Estimates for ideal, clean interfaces

[surrogate r2SCAN+rVV10] CuAl₂(101)/SrNbO₃(100) interface: work of separation = 1.82 J/m²